# Learned estimates of DFT results for possibly hypothetical materials (not simulated directly)

ZnSnO3 [R-3], (01-12) surface, from the bulk band edges by ML-r2SCAN => valence band maximum below the vacuum level 6.98 eV
Ge<sub>4</sub>Lu<sub>3</sub>Mo<sub>3</sub>ReTa [Cmcm] by ML-PBEsol => bulk modulus 159 GPa
ML h-BN supported on NbC (100) by ML-r2SCAN+rVV10 => work of adhesion W<sub>adh</sub> for rigid separation 0.41 J/m2
Li-terminated LiAlO<sub>2</sub> (101) covered by Rh (111) by ML-r2SCAN+rVV10 with HSE06 band edges => electron barrier height 3.00 eV
fcc nickel, dilute solid solution of chromium by ML-r2SCAN => solution energy referenced to the solute's elemental chemical potential 0.06 eV
CrLi<sub>6</sub>Mg<sub>3</sub>Nb<sub>2</sub>O<sub>12</sub> [C2/c] by ML-r2SCAN+U => predicted band gap 0.75 eV
K2RbTeAu [Pmmm] by ML-r2SCAN+rVV10 => E<sub>form</sub> -0.81 eV/atom
PdRu<sub>2</sub>V [P4/mmm] by ML-r2SCAN => bulk modulus 271 GPa
LiRbTe [P31c], tellurium interstitial migration, path: the easiest by ML-HSE06 on a learned potential's paths => diffusion energy barrier 0.32 eV
Cu<sub>2</sub>S<sub>7</sub>Th<sub>3</sub> [P1], gold on the copper site (AuCu) by an ML model of the study of a defect (r2SCAN, against HSE06's band edges, with one trapped carrier's self-interaction removed) (remark: further charges may be stable) => defect formation energy at mid-gap under the most favorable growth conditions 0.39 eV
Be2SnGeN4 [I-4] by ML-r2SCAN => high-frequency dielectric constant 5.51
AlP<sub>0.8125</sub>As<sub>0.1875</sub>/GaP<sub>0.5</sub>As<sub>0.5</sub> interface, strained to GaAs (001) by ML-HSE06+SOC (remark: this method failed a lab check) => valence band step from the second layer to the first layer -0.69 eV
(0001) Ga<sub>3</sub>Mn<sub>2</sub>O<sub>14</sub>Sb<sub>3</sub> surface [R-3m] by ML-r2SCAN+U => valence band maximum below the vacuum level 5.64 eV
face-centered cubic gold, dilute solid solution of silver by ML-r2SCAN => solution energy referenced to the solute's elemental chemical potential -0.20 eV
LiCe2TlPdSeS5 [I-4] by ML-DD-RSH-CAM with spin-orbit coupling => predicted band gap 1.15 eV
(001) NiS<sub>8</sub>Ti<sub>4</sub> surface [C2/m] by ML-RPBE => DFT (RPBE) adsorption energy for O* 1.46 eV
orthorhombic Sr<sub>2</sub>PdO<sub>3</sub> (001)/cubic GaAs (110) by ML-r2SCAN+rVV10 (remark: this method failed a lab check) => ideal work of separation 0.39 J/m2
Nd<sub>4</sub>O<sub>9</sub>Sr<sub>3</sub> [R3] by ML-r2SCAN => static dielectric constant κ 20.2
SSn<sub>2</sub>Sr<sub>2</sub>Y<sub>2</sub> [I4/mmm] by ML-HSE06 => predicted band gap 0.00 eV
amorphous W44Nb29Si27 oxynitride with 50% N by ML-r2SCAN (remark: a learned potential made the glass) => static relative permittivity 17.1
(11-20) CaIn<sub>2</sub>O<sub>6</sub>Pb surface [R3] by ML-r2SCAN => valence band maximum below the vacuum level 6.48 eV
As<sub>4</sub>InO<sub>3</sub>Se<sub>2</sub>Te<sub>3</sub> [P1] by ML-HSE06 => predicted band gap 0.28 eV
amorphous Ge<sub>0.4</sub>Zn<sub>0.23</sub>W<sub>0.19</sub>Sn<sub>0.18</sub>O<sub>1.96</sub> by ML-r2SCAN+rVV10 (remark: a learned potential made the glass) => mass density 5.33 g/cm³
ZrMo2 on InAs(001) by ML-r2SCAN with HSE06 band edges (remark: this method failed a lab check) => electron barrier height -0.42 eV
VZr2Mo3 [P4/mmm] by ML-r2SCAN => G-modulus 31.7 GPa
MgCu2-type ScNi<sub>2</sub> (100)/tetragonal BaCu<sub>2</sub>O<sub>2</sub> (100) by ML-r2SCAN+rVV10 (remark: this method failed a lab check) => ideal work of separation 2.67 J/m2
C<sub>2</sub>V<sub>3</sub> [Immm] by ML-r2SCAN => predicted band gap 0.00 eV
amorphous P<sub>0.51</sub>Al<sub>0.36</sub>Sr<sub>0.13</sub>O<sub>1.945</sub> by ML-r2SCAN+rVV10 (remark: a learned potential made the glass) => mass density 2.82 g/cm³
Pb-terminated PbTiO<sub>3</sub> (100) covered by W (110) by ML-r2SCAN+rVV10 (remark: this method failed a lab check) => ideal work of separation 1.28 J/m2
amorphous Te58Ta42 oxynitride with 11% N by ML-HSE06 (remark: a learned potential made the glass) => predicted E<sub>gap</sub> (incl. tail states) 3.33 eV
Mg-terminated KMgF<sub>3</sub> (001) covered by Os (0001) by ML-r2SCAN+rVV10 (remark: this method failed a lab check) => ideal work of separation 0.56 J/m2
RbGdTe4 [P4/nbm], carriers: holes by ML-HSE06 with spin-orbit coupling where it matters, averaged at 300 K, over all directions => average hole effective mass (HSE06) 0.35 m₀